Estimates, from a fitted model

fwiw the ML-estimated atomic volume Ω of Eu2NiO4 is 13.23 Å³

We note that Ba0.98Ca0.02AgSb has an ML-estimated volume per atom of 31.0 Å³.